Estimated by a model fitted to DFT

{"compound": "polar orthorhombic HfO2", "system": "nearest-neighbor pair of substitutional Mg on the Hf sublattice and Be in place of one Hf atom", "method": "estimated HSE06", "pair binding energy for a Fermi level at the conduction band's bottom [eV]": -0.4}
{"compound": "α-Al2O3", "system": "nearest-neighbor pair of Li on the Al site and As on the O site", "method": "ML-predicted HSE06", "binding energy associated with As_O(+2) + Li_Al(-2) → As_O–Li_Al(0) [eV]": 2.82}
{"compound": "α-GaN", "system": "nearest-neighbour configuration of a single Na interstitial and B on the Ga sublattice", "method": "estimated HSE06", "energy gain upon B_Ga(0) + Na_i(+1) → B_Ga–Na_i(+1) [eV]": 0.26}